Surrogate-model predictions

Crystal, Method, Remark, Result
I-42d ZnSiAs2(110) on Immm Na2PtO2(001), surrogate r2SCAN+rVV10, -, work of separation per unit area 0.4 J m-2
P63/mmc Zr2InN(10-10) on P63/mmc La(0001), surrogate r2SCAN+rVV10, -, work of separation per unit area 1.8 J m-2
Fm-3m Co(111) on R-3c Ni3C(01-12), surrogate r2SCAN+rVV10, -, work of separation per unit area 3.8 J m-2
Zr(0001)/LaPO₄(010) (monazite type) interface, surrogate r2SCAN+rVV10, this method failed a lab check: a work of adhesion's change between two substrates, interface separation energy 1.1 J m-2
ZrTe₂(0001) on a TiS₃(101̄) substrate, surrogate r2SCAN+rVV10, this method failed a lab check: work of separation, work of separation per unit area 0.3 J m-2
NbGe₂(101̄0) on a MgV₂O₆(001) substrate, surrogate r2SCAN+rVV10, this method failed a lab check: work of separation, work of separation per unit area 1.4 J m-2
Na(110) on a ferroelectric orthorhombic HfO₂(100) substrate, surrogate r2SCAN+rVV10, this method failed a lab check: work of separation, work of separation per unit area 0.9 J m-2
Ta(110)/Mo₂C(101) (ζ-Fe2N type) interface, surrogate r2SCAN+rVV10, "this method has passed no lab check, and failed one on pairs that react", interface separation energy 5 J m-2
Ni(111)/KCl(110) (rock salt type) interface, surrogate r2SCAN+rVV10, this method failed a lab check: a work of adhesion's change between two substrates, interface separation energy 0.6 J m-2
AuZn(110) on a PbI₂(0001) [4H polytype] substrate, surrogate r2SCAN+rVV10, this method failed a lab check: work of separation, work of separation per unit area 0.3 J m-2
Pm-3m BaNbO3(111) on Pm-3m AuZn(111), surrogate r2SCAN+rVV10, -, work of separation per unit area 2.2 J m-2
LaMg₃(111) on a TaNi₂(001) substrate, surrogate r2SCAN+rVV10, -, work of separation per unit area 3.3 J m-2
Pm-3m LaMg(110) on Ibam SiSe2(010), surrogate r2SCAN+rVV10, this method failed a lab check: work of separation, work of separation per unit area 0.8 J m-2
Li(100) on a LaVO₄(001) substrate, surrogate r2SCAN+rVV10, this method failed a lab check: work of separation, work of separation per unit area 1.4 J m-2
HfPdSn(110) on a TmNiSb(110) substrate, surrogate r2SCAN+rVV10, -, work of separation per unit area 3.6 J m-2
CuAu(101) on an YSi(010) substrate, surrogate r2SCAN+rVV10, -, work of separation per unit area 2.7 J m-2
P-4m2 CdZnTe2(112) [zincblende (110)] on Pnma Rb2ZnCl4(010), surrogate r2SCAN+rVV10, -, work of separation per unit area 0.3 J m-2
ZrTe₃(001) on a Ca₄As₂O(001) substrate, surrogate r2SCAN+rVV10, this method failed a lab check: work of separation, work of separation per unit area 0.5 J m-2
ZrRu(110) on a CuInSe₂(101) substrate, surrogate r2SCAN+rVV10, this method failed a lab check: work of separation, work of separation per unit area 2.3 J m-2
NdPt₂(111) on a NdZn(100) substrate, surrogate r2SCAN+rVV10, -, work of separation per unit area 3 J m-2
I-42d AgInSe2(101) on C2/c Nb2O5(100), surrogate r2SCAN+rVV10, -, work of separation per unit area 0.4 J m-2
Cs₂PtCl₆(110) on a ScAlO₃(100) substrate, surrogate r2SCAN+rVV10, -, work of separation per unit area 0.4 J m-2
NiAl(111) on a NaHoS₂(0001) substrate, surrogate r2SCAN+rVV10, this method failed a lab check: work of separation, work of separation per unit area 1.1 J m-2
Co₂MnSn(111) on an AlNbO₄(001) substrate, surrogate r2SCAN+rVV10, this method failed a lab check: work of separation, work of separation per unit area 1.2 J m-2
Y(0001)/HfN(001) (rock salt type) interface, surrogate r2SCAN+rVV10, "this method has passed no lab check, and failed one on pairs that react", interface separation energy 2.6 J m-2
ThNi₂(101̄0) on a NbTe₂(201̄) substrate, surrogate r2SCAN+rVV10, -, work of separation per unit area 2 J m-2
R-3m Th3N4(01-15) on I-42m Ag2BaGeS4(100), surrogate r2SCAN+rVV10, -, work of separation per unit area 0.7 J m-2
VP(101̄0) on a Cr₂AlC(0001) substrate, surrogate r2SCAN+rVV10, -, work of separation per unit area 4 J m-2
R-3m Bi4Se3(0001) on Fm-3m Al(110), surrogate r2SCAN+rVV10, -, work of separation per unit area 0.6 J m-2
TaS₃(102̄) on a ZnGeAs₂(110) substrate, surrogate r2SCAN+rVV10, this method failed a lab check: work of separation, work of separation per unit area 0.2 J m-2
Ac(110) on an AlGaAs₂(100) [zincblende (110)] substrate, surrogate r2SCAN+rVV10, this method failed a lab check: work of separation, work of separation per unit area 2 J m-2
Pm-3m TbMg(111) on P-3m1 SiTe2(0001), surrogate r2SCAN+rVV10, -, work of separation per unit area 2.8 J m-2